Learned estimates of DFT results for materials that may not exist (not simulated directly)

HfTe2–monolayer SnSe2 interface; ML-r2SCAN+rVV10 with HSE06 band edges (remark: this method failed a lab check); barrier height Φ_Bn: 0.21 eV
KCuPd2O4 [P2_1/c]; ML-r2SCAN; bulk elastic modulus: 88 GPa
interface of Al0.4375Ga0.5625As0.9375Sb0.0625 with In0.3125Al0.375Ga0.3125As, (110) orientation, at the in-plane lattice constant of GaAs; ML-HSE06 with spin–orbit coupling (remark: this method failed a lab check); conduction band discontinuity ΔE_c (positive if higher in In0.3125Al0.375Ga0.3125As): -0.23 eV
NaGa15As15I(0001) surface [P3m1]; ML-r2SCAN; γ_surf: 0.38 J/m²
Ni host with Ge solute at T = 400 K; ML-r2SCAN; ΔG_seg (bulk → GB): -0.39 eV
Cs3GeCl7 [P222]; ML-r2SCAN; bulk elastic modulus: 10.7 GPa
Be49C17N10 [R3m], (11-20) surface; ML-r2SCAN; γ_surf: 2.09 J/m²
I4/mcm Ta2Ni(110)/Fm-3m MgO(100) Schottky contact, fit 2; ML-r2SCAN+rVV10 with HSE06 band edges (remark: this method failed a lab check); barrier height Φ_Bn: 2.16 eV